ML-HSE06 predicts that AsP3Pb2O8 (space group P1, #1) has an estimated band gap of 4.34 eV.
ML-r²SCAN predicts that SrTl2Bi2O7 (space group Cmc21, #36) (remark: without LO-TO splitting) has a top zone-centre optical mode of 592 cm-1.
ML-r2SCAN+D4 predicts that the (01-13) facet of Y2TaC2 (space group P-3m1, #164) has a work function φ of 3.02 eV.
ML-r²SCAN gives the point defect Vac(Ge)^{0} in Y2V3Ge5 (space group Ibam, #72) (Ge-rich conditions) an E_f of 1.58 eV.